At the ML-r2SCAN meta-GGA level, the (001) surface of Ta2SnP3 in P-4m2 shows a WF of 4.82 eV.